# Machine-learning estimates for possibly hypothetical materials (not calculations)

Q: What does ML-r2SCAN+rVV10 give for Ta8Sb3Pt (P4mm)?
A: The predicted band-gap energy is 0.00 eV.

Q: What does ML-DFT-r2SCAN give for the (01-11) face of MgBe2V2Se8 (magnesium beryllium vanadium selenide) (P-3)?
A: The surface energy per unit area is 0.23 J/m2.

Task: estimate the ML-DFT-r2SCAN result for Pd2InTe (palladium indium telluride) (P4/nmm).
Answer: shear modulus μ 17.7 GPa

Q: What does ML-DFT-r2SCAN give for PtZr2O6 (Pbcn)?
A: The E_f is -2.66 eV atom⁻¹.